Output of a DFT surrogate for materials that may not exist (not simulated directly).

We ran ML-G0W0 with spin-orbit coupling on beryllium molybdate (P2/c) and found that its predicted band gap E$_{g}$ is 4.04 eV.
When BaO$_{6}$Pa$_{2}$ (C2/m) is calculated with ML-GW (G0W0 from r2SCAN), the predicted band gap E$_{g}$ is 5.47 eV.
When CdZnS4 (P21/c) is calculated with ML-HSE06 hybrid DFT, the predicted band gap E$_{g}$ is 2.36 eV.
When Cu2ZrO4 (I41/a) is calculated with ML-HSE06 hybrid DFT, the predicted band gap E$_{g}$ is 3.00 eV.
When Ni$_{11}$O$_{32}$V$_{9}$ (C222) is calculated with ML-GW (G0W0 from r2SCAN+U), the predicted band gap E$_{g}$ is 1.37 eV.
When BiCa$_{5}$O$_{13}$P$_{3}$ (P6$_{3}$/m) is calculated with ML-HSE06 hybrid DFT, the predicted band gap E$_{g}$ is 4.64 eV.
We ran ML-DD-r2SCANH on lithium calcium phosphate (P6$_{3}$) and found that its predicted band gap E$_{g}$ is 9.56 eV.
We ran ML-HSE06 hybrid DFT on Be$_{2}$MgO$_{3}$ (P6$_{1}$) and found that its predicted band gap E$_{g}$ is 7.17 eV.
When Cd$_{9}$SrZn$_{2}$ (Immm) is calculated with ML-HSE06 hybrid DFT, the predicted band gap E$_{g}$ is 0.00 eV.
We ran ML-HSE06 hybrid DFT on BiCdFS$_{2}$ (P4/nmm) and found that its predicted band gap E$_{g}$ is 1.49 eV.
When K2InP2S7 (C2/m) is calculated with ML-HSE06 hybrid DFT, the predicted band gap E$_{g}$ is 2.97 eV.
We ran ML-HSE06 hybrid DFT on AcMoN3 (Amm2) and found that its predicted band gap E$_{g}$ is 1.26 eV.
When tellurium trioxide (C2/c) is calculated with ML-HSE06 hybrid DFT, the predicted band gap E$_{g}$ is 3.13 eV.
We ran ML-HSE06 hybrid DFT on La5H5Se3S2 (Pca21) and found that its predicted band gap E$_{g}$ is 2.46 eV.
When BrCdCl$_{3}$K$_{2}$ (Immm) is calculated with ML-HSE06 hybrid DFT, the predicted band gap E$_{g}$ is 4.32 eV.
We ran ML-HSE06 hybrid DFT on Cs3Ca2NpS6 (C2/m) and found that its predicted band gap E$_{g}$ is 1.94 eV.